Task: estimate the ML-r2SCAN+rVV10 result for Rb6GaAs3 [P21/m].
Answer: largest phonon band gap 45 cm-1

Task: estimate the ML-r2SCAN+U result for AcCo6O11 [P63/mmc].
Answer: largest phonon band gap 22 cm-1

Task: estimate the ML-r2SCAN result for CaGaB3O7 [Cmme].
Answer: largest phonon band gap 14 cm-1

Task: estimate the ML-r2SCAN+rVV10 result for NaLiBi2Se4 [R3m].
Answer: largest phonon band gap 11 cm-1

Task: estimate the ML-r2SCAN+U result for Sn(SeO3)2 [P21/c].
Answer: largest phonon band gap 125 cm-1

Q: What does ML-r2SCAN+U give for Am2FeSbO7 [P-1]?
A: The largest phonon band gap is 11 cm-1.

Q: What does ML-r2SCAN+U give for YTaO4 [P2/c]?
A: The largest phonon band gap is 5 cm-1.

Q: What does ML-r2SCAN give for C19H13N [C2/c]?
A: The largest phonon band gap is 1363 cm-1.

Q: What does ML-r2SCAN give for SrHNpS3 [Cmcm]?
A: The largest phonon band gap is 1058 cm-1.

Task: estimate the ML-r2SCAN result for AlRu2O6 [P321].
Answer: largest phonon band gap 17 cm-1

Q: What does ML-r2SCAN give for KErO2 [R-3m]?
A: The largest phonon band gap is 22 cm-1.

Q: What does ML-r2SCAN+rVV10 give for Fr2La3Fe2AgGeSe11 [P222]?
A: The largest phonon band gap is 36 cm-1.

Q: What does ML-r2SCAN give for RaAl4SiO9 [Pnma]?
A: The largest phonon band gap is 63 cm-1.

Q: What does ML-r2SCAN+rVV10 give for KLiTe [Pnma]?
A: The largest phonon band gap is 112 cm-1.

Q: What does ML-r2SCAN give for Ca8Mg8SbO4(AsO4)7F8 [C2]?
A: The largest phonon band gap is 144 cm-1.

Task: estimate the ML-r2SCAN+U result for Mg2FeAlTi2(PO4)6 [R3].
Answer: largest phonon band gap 220 cm-1

Task: estimate the ML-r2SCAN+rVV10 result for C10H8MnHf6O4Cr2 [P-1].
Answer: largest phonon band gap 1539 cm-1

Q: What does ML-r2SCAN give for MgMo2O7 [P21/c]?
A: The largest phonon band gap is 281 cm-1.

Q: What does ML-r2SCAN give for HgAgO2Br [Cmcm]?
A: The largest phonon band gap is 86 cm-1.

Task: estimate the ML-r2SCAN result for Ag3TaO4 [R3c].
Answer: largest phonon band gap 182 cm-1

Task: estimate the ML-r2SCAN+rVV10 result for TeSeNO [P4mm].
Answer: largest phonon band gap 758 cm-1

Q: What does ML-r2SCAN give for Co5Ni2 [I4/mmm]?
A: The largest phonon band gap is 0 cm-1.

Q: What does ML-r2SCAN+rVV10 give for InAs3O6 [P-1]?
A: The largest phonon band gap is 40 cm-1.

Task: estimate the ML-r2SCAN result for CaSi2O5 [Cmce].
Answer: largest phonon band gap 15 cm-1

Q: What does ML-r2SCAN+rVV10 give for Ag2MgSnTe4 [I-42m]?
A: The largest phonon band gap is 52 cm-1.

Task: estimate the ML-r2SCAN result for LaAg8Al4 [R32].
Answer: largest phonon band gap 30 cm-1

Task: estimate the ML-r2SCAN result for (H3O)LiMoO4 [Cc].
Answer: largest phonon band gap 1730 cm-1

Task: estimate the ML-r2SCAN+rVV10 result for Tl2CuMnS4 [Fddd].
Answer: largest phonon band gap 84 cm-1

Task: estimate the ML-r2SCAN+U result for Li3SmSnGe2O10 [Pban].
Answer: largest phonon band gap 62 cm-1

Q: What does ML-r2SCAN+rVV10 give for Zn6Si4PoAs12 [P-1]?
A: The largest phonon band gap is 64 cm-1.

Task: estimate the ML-r2SCAN result for BNbO4 [C2/m].
Answer: largest phonon band gap 36 cm-1

Q: What does ML-r2SCAN+rVV10 give for SiAs2 [Pbam]?
A: The largest phonon band gap is 70 cm-1.